Machine-learning estimates, not calculations

When cubic GaAs(100) on top of tetragonal Cu2WS4(001) is calculated with ML-r2SCAN+rVV10, the work of separation (WoS) is 0.5 J m-2. When trigonal TiTe2(0001) on top of cubic BAs(110) is calculated with ML-r2SCAN+rVV10 (remark: this method failed a lab check: work of separation), the work of separation (WoS) is 0.3 J m-2. We ran ML-r2SCAN+rVV10 on orthorhombic ZrGe(010) on top of tetragonal AgYTe2(001) (remark: this method failed a lab check: work of separation) and found that its work of separation (WoS) is 0.9 J m-2. When tetragonal TeO2(101) on top of trigonal CaSb2O6(11-20) is calculated with ML-r2SCAN+rVV10, the work of separation (WoS) is 1.2 J m-2. When cubic Co2FeAl(110) on top of orthorhombic Fe3Al2Si4(010) is calculated with ML-r2SCAN+rVV10, the work of separation (WoS) is 3.4 J m-2. We ran ML-r2SCAN+rVV10 on cubic Pt(111) on top of rhombohedral Ti2O3(01-12) and found that its work of separation (WoS) is 3.1 J m-2. When cubic PrMg2(110) on top of cubic Rh(100) is calculated with ML-r2SCAN+rVV10, the work of separation (WoS) is 4.2 J m-2. When CuPd(110) on anti-CdI2-type Nb2C(01−11) is calculated with ML-r2SCAN+rVV10 (remark: this method has passed no lab check, and failed one on pairs that react), the interfacial cleavage energy is 3.6 J m-2. When I4/mmm Pt2Si(100) on R-3m CuCrO2(1-102) is calculated with ML-r2SCAN+rVV10 (remark: this method failed a lab check: work of separation), the work of separation (WoS) is 1.4 J m-2. When hexagonal VB2(10-11) on top of hexagonal Ti(0001) is calculated with ML-r2SCAN+rVV10, the work of separation (WoS) is 5.2 J m-2. We ran ML-r2SCAN+rVV10 on cubic ScSb(100) on top of tetragonal MnPt(001) and found that its work of separation (WoS) is 3.1 J m-2. When monoclinic NbSe3(001) on top of orthorhombic Al2TiO5(010) is calculated with ML-r2SCAN+rVV10 (remark: this method failed a lab check: work of separation), the work of separation (WoS) is 0.7 J m-2.